# A fitted model's guesses for known or invented materials

With ML-DFT (r2SCAN), we obtain for AgPtSbS2 [Cmc21] a mean phonon frequency of 176 cm-1. Calculations on TlAg(SO4)2 [Pnma] with ML-DFT (r2SCAN) yield a mean phonon frequency of 453 cm-1. Calculations on MoNa2O4 [P-1, triclinic] with ML-DFT (r2SCAN) yield a mean phonon frequency of 337 cm-1. Calculations on CsO8V3 [P21/m, monoclinic] with ML-DFT (r2SCAN) yield a mean phonon frequency of 391 cm-1.